## dizinc stannate (Zn2SnO4) (space group P4122), Te-on-Sn substitution (TeSn)
ML-DD-RSH-CAM results
remark: further charges may be stable
trap level Et − Ev (+1/0): 3.92 eV

## OsZrAs(101) surface (space group Pnma)
ML-r2SCAN results
work function: 3.64 eV

## In0.5625Ga0.4375As0.9375P0.0625/Cd0.125Mg0.875S heterostructure on a (110) GaAs substrate
ML-HSE06 + spin-orbit coupling results
remark: this method failed a lab check
hole barrier from In0.5625Ga0.4375As0.9375P0.0625 into Cd0.125Mg0.875S: 2.53 eV

## Pu3PaNa3S8 (space group R-3m)
ML-HSE06 results
predicted band gap Eg: 1.30 eV